# A fitted model's guesses (not first-principles results)

Calculations on MoW3Se3S9 [C2] with ML-r²SCANh yield a low-frequency dielectric constant of 8.8.
With ML-HSE06 hybrid DFT, we obtain for fluorine substituting for oxygen in ZnCaSi₂O₆ [C2/c, No. 15] (remark: further charges may be stable) a trap level Et − Ev (1+/0) of 5.40 eV.
Calculations on hexagonal AlN(112̄0)/cubic Ar(110) with ML-r²SCAN+rVV10 with HSE06 band edges yield a valence band offset (AlN relative to Ar) of 4.46 eV.
With ML-r2SCAN meta-GGA, we obtain for Mo₃VTa₇KC₁₀ [P4/mmm, No. 123] a Drude plasma frequency of 3.56 eV.
With ML-r²SCAN on a learned potential's paths, we obtain for Sc migration by the interstitial mechanism in Sc6TiS8 [Fm-3m] (path: the easiest) a migration barrier Em of 1.82 eV.
With ML-r2SCAN meta-GGA, we obtain for AcRh₂Si₂ (actinium rhodium silicide) [P2₁/c, No. 14] an incompressibility of 130 GPa.
Calculations on the Sc-In-Ga-Co compound Sc₂InGa₈Co₅ [I4̄3m, No. 217] with ML-r2SCAN meta-GGA yield an incompressibility of 122 GPa.
Calculations on amorphous Sc₁₀Te₇₁S₁₉ (at.%) with ML-r²SCAN with HSE06's shift (remark: a learned potential made the glass; this method failed a lab check) yield a predicted Tauc optical gap of 0.66 eV.